Estimated by a model fitted to DFT

Compound & Symmetry & Case & Theory & Result \\
\hline
wurtzite GaN & P63mc & Cd on Ga's site next to interstitial N & ML-hybrid DFT (HSE06) & association energy (> 0 is attractive) for Cd_Ga[-] + N_i[+] ⇌ (Cd_Ga-N_i)[0] 0.84 eV \\
hexagonal germanium dioxide & - & complex of a Hf atom occupying a Ge lattice site and a Zr atom occupying a Ge lattice site & ML-estimated hybrid DFT (HSE06) & association energy (> 0 is attractive) for Hf_Ge[0] + Zr_Ge[0] ⇌ (Hf_Ge-Zr_Ge)[0] 0.01 eV \\
2H-tungsten disulfide & - & complex of an Al atom occupying a W lattice site and a B atom occupying a W lattice site & surrogate hybrid DFT (HSE06) & association energy (> 0 is attractive) for EF at midgap -0.16 eV \\
cubic yttrium oxide & Ia-3 & complex of a C atom occupying an O lattice site and a P atom occupying an O lattice site & ML-estimated hybrid DFT (HSE06) & association energy (> 0 is attractive) for C_O[2-] + P_O[-] ⇌ (C_O-P_O)[3-] -0.25 eV \\
c-silicon & - & complex of a Fe interstitial defect and a Ni interstitial defect & estimated hybrid DFT (HSE06) & association energy (> 0 is attractive) for Fe_i[+] + Ni_i[0] ⇌ (Fe_i-Ni_i)[+] 0.18 eV \\
3C-silicon carbide & F-43m & complex of a Cl atom occupying a C lattice site and a P atom occupying a C lattice site & ML-predicted hybrid DFT (HSE06) & association energy (> 0 is attractive) for Cl_C[2+] + P_C[+] ⇌ (Cl_C-P_C)[3+] -0.88 eV \\
Cu2O & Pn-3m & Cl on O's site next to interstitial Li & ML-predicted hybrid DFT (HSE06) & association energy (> 0 is attractive) for neutral defects 1.35 eV \\
β-Ga2O3 & C2/m & Mo on Ga's site next to interstitial C & ML-predicted hybrid DFT (HSE06) & association energy (> 0 is attractive) for Mo_Ga[2+] + C_i[2+] ⇌ (Mo_Ga-C_i)[4+] -1.47 eV \\
ZnTe & F-43m & Fe on Zn's site next to interstitial Mn & ML-estimated hybrid DFT (HSE06) & association energy (> 0 is attractive) for neutral defects 0.36 eV \\
zinc-blende ZnS & F-43m & complex of a C atom occupying a S lattice site and a Na atom occupying a Zn lattice site & surrogate hybrid DFT (HSE06) & association energy (> 0 is attractive) for C_S[0] + Na_Zn[-] ⇌ (C_S-Na_Zn)[-] 0.6 eV \\
ceria (CeO2) & Fm-3m & complex of a Mg atom occupying a Ce lattice site and a N atom occupying an O lattice site & ML-hybrid DFT (HSE06) & association energy (> 0 is attractive) for Mg_Ce[2-] + N_O[3+] ⇌ (Mg_Ce-N_O)[+] 2.15 eV \\
B1 magnesium oxide & - & complex of a Ti atom occupying a Mg lattice site and a native Mg interstitial & ML-estimated hybrid DFT (HSE06) & association energy (> 0 is attractive) for Ti_Mg[0] + Mg_i[0] ⇌ (Ti_Mg-Mg_i)[0] 1.04 eV \\